Output of a DFT surrogate for materials that may not exist (not calculations).

Task: estimate the ML-DFT-r2SCAN result for Ir2PtRh8 (C2/m).
Answer: reflectivity (550 nm) 81 %

Q: What does ML-r2SCAN+rVV10 give for amorphous Si68Ca17La15 oxynitride with 38% N (remark: a learned potential made the glass)?
A: The avg. CN of cations is 4.8.